Surrogate-model predictions

formula & theory & remark & work of separation W$_{sep}$ [J/m2] \\
\hline
ZrTe(11$\bar{2}$0) on Bi$_2$Te$_2$Se(0001) & ML-predicted r2SCAN+rVV10 & this method failed a lab check: work of separation & 0.8 \\
P6/mmm SrPd5(11-21) on Cmc21 WP2(010) & ML-predicted r2SCAN+rVV10 & - & 2.75 \\
F-43m NiMnSb(110) on I-42d CuInSe2(110) & ML-predicted r2SCAN+rVV10 & this method failed a lab check: work of separation & 1.47 \\
RbTmO$_2$(0001) on BaMgF$_4$(010) & ML-predicted r2SCAN+rVV10 & - & 0.29 \\
TiAl(001) on Ag$_3$PO$_4$(100) & ML-predicted r2SCAN+rVV10 & this method failed a lab check: work of separation & 4.18 \\
Ni(100) on ScSi(111) & ML-predicted r2SCAN+rVV10 & - & 3.75 \\
FeSn(10$\bar{1}$0) on IrSi(011) & ML-predicted r2SCAN+rVV10 & - & 2.61 \\
WSi$_2$(001) on Hf(10$\bar{1}$0) & ML-predicted r2SCAN+rVV10 & - & 4.43 \\
ZrSi(010) on cubic CuI(100) & ML-predicted r2SCAN+rVV10 & this method failed a lab check: work of separation & 0.78 \\
RbLaSe$_2$(0001) on RbLuO$_2$(10$\bar{1}$4) & ML-predicted r2SCAN+rVV10 & - & 0.42 \\
PtGe$_2$(110) on Ba$_2$Bi$_2$O$_5$(10$\bar{1}$) & ML-predicted r2SCAN+rVV10 & this method failed a lab check: work of separation & 0.64 \\
Nb$_{21}$S$_8$(110) on Cr$_2$AlC(0001) & ML-predicted r2SCAN+rVV10 & - & 4.39 \\
CuScO$_2$(11$\bar{2}$0) on NdSF(001) & ML-predicted r2SCAN+rVV10 & - & 1.01 \\
CrO$_2$(100) on BaO(100) & ML-predicted r2SCAN+rVV10 & this method failed a lab check: work of separation & 1 \\
BaSrTi$_2$O$_6$(100) [perovskite (110)] on PtP$_2$(110) & ML-predicted r2SCAN+rVV10 & - & 1.44 \\
Fd-3m ZrW2(111) on Fm-3m Rh(100) & ML-predicted r2SCAN+rVV10 & - & 6.28 \\
Bi$_2$SiO$_5$(100) on CdP$_2$(110) & ML-predicted r2SCAN+rVV10 & - & 1 \\
LaSe(100) on YbHg(110) & ML-predicted r2SCAN+rVV10 & - & 1.23 \\
NdSe(100) on BaSb$_2$O$_6$(11$\bar{2}$0) & ML-predicted r2SCAN+rVV10 & this method failed a lab check: work of separation & 2.48 \\
P63/mcm Ti5Si3(10-11) on R-3 SbI3(01-12) & ML-predicted r2SCAN+rVV10 & this method failed a lab check: work of separation & 2.38 \\
MnSb(10$\bar{1}$1) on ZnSnAs$_2$(110) & ML-predicted r2SCAN+rVV10 & this method failed a lab check: work of separation & 1.27 \\
Sc(0001)/Ca-terminated CaZrO$_3$(010) & ML-predicted r2SCAN+rVV10 & this method failed a lab check: a work of adhesion's change between two substrates & 1.62 \\
R32 Ni3S2(01-12) on Cmcm Zr3AlN(001) & ML-predicted r2SCAN+rVV10 & - & 2.83 \\
Ag(111) on Sr$_2$ZnN$_2$(110) & ML-predicted r2SCAN+rVV10 & this method failed a lab check: work of separation & 1.05 \\
Sb(01$\bar{1}$5) on Ag(100) & ML-predicted r2SCAN+rVV10 & - & 1.12 \\
WB(001) on Co$_2$Si(100) & ML-predicted r2SCAN+rVV10 & - & 5.12 \\
Hf$_2$Te(001) on Sm(0001) & ML-predicted r2SCAN+rVV10 & - & 1.81 \\
NbTe$_4$(110) on ZnF$_2$(100) & ML-predicted r2SCAN+rVV10 & this method failed a lab check: work of separation & 0.29 \\
Ta(110) on Zr$_2$Se(110) & ML-predicted r2SCAN+rVV10 & - & 3.06 \\
ScAl$_3$(111) on AlPO$_4$(0001) & ML-predicted r2SCAN+rVV10 & this method failed a lab check: work of separation & 1.43 \\
NiSi$_3$P$_4$(102) on TeO$_3$(01$\bar{1}$2) & ML-predicted r2SCAN+rVV10 & - & 2.97 \\
YPt$_3$(110) on WSe$_2$(0001) & ML-predicted r2SCAN+rVV10 & this method failed a lab check: work of separation & 1.46 \\